ML-r2SCAN meta-GGA predicts that AlZn6Cu7Au2 in P4/mmm has a reflectance (633 nm) of 74.6 %.
ML-r2SCAN meta-GGA predicts that Nb3AlPd15RuRh4 in P3m1 has a reflectance (633 nm) of 65.1 %.
ML-r2SCAN+U gives Ca2NiGaO6 in I4/m a reflectance (633 nm) of 26.4 %.
ML-r2SCAN meta-GGA predicts that ScAu2Mg in Fm-3m has a reflectance (633 nm) of 71.4 %.
ML-r2SCAN meta-GGA gives Rh8GaSn2 in P2/m a reflectance (633 nm) of 67.1 %.
ML-r2SCAN meta-GGA predicts that BaAu2ZnGa in I-4m2 has a reflectance (633 nm) of 65.9 %.
ML-r2SCAN+rVV10 gives La3Tm3Ge2C5 in P-6m2 a reflectance (633 nm) of 43.2 %.
ML-r2SCAN meta-GGA predicts that WMnGaC in P-6m2 has a reflectance (633 nm) of 51.9 %.
ML-r2SCAN meta-GGA predicts that Bi3Ni2In4 in P-6 has a reflectance (633 nm) of 67.1 %.
ML-r2SCAN meta-GGA predicts that Be4In5Ga3RuAu2 in R-3m has a reflectance (633 nm) of 63.6 %.
ML-r2SCAN meta-GGA gives AuSn3Al4 in Imm2 a reflectance (633 nm) of 60.5 %.
ML-r2SCAN meta-GGA gives La3Pt3Zn in Cmcm a reflectance (633 nm) of 58.2 %.